Surrogate-model predictions

Crystal  Functional  Remark  Work of separation [J m-2]
P42/mnm CrO2(101) on P-3c1 Mg4Nb2O9(0001)  ML-predicted r2SCAN+rVV10  this method failed a lab check: work of separation  1.17
Fm-3m Ag(111) on P-3m1 MgBe2N2(0001)  ML-predicted r2SCAN+rVV10  this method failed a lab check: work of separation  1.09
P4/mbm Hf3Si2(100) on I4/mmm ZrH2(101)  ML-predicted r2SCAN+rVV10  -  2.5
Pm-3m TiRu (100) with a Cmcm HfGe2 (001) overlayer  ML-predicted r2SCAN+rVV10  -  4.54
Fd-3m Ge(110) on F-43m TiPtGe(110)  ML-predicted r2SCAN+rVV10  -  3.02
P4_12_12 SiO2 (101) with a P-6m2 NbN (10-11) overlayer  ML-predicted r2SCAN+rVV10  this method failed a lab check: work of separation  2.67
Pm-3n Cr3Si (100) with a P2_1/c Pt5Se4 (001) overlayer  ML-predicted r2SCAN+rVV10  -  2.89
Amm2 KNbO3 (010) with a Fd-3m LiZn (100) overlayer  ML-predicted r2SCAN+rVV10  this method failed a lab check: work of separation  1.02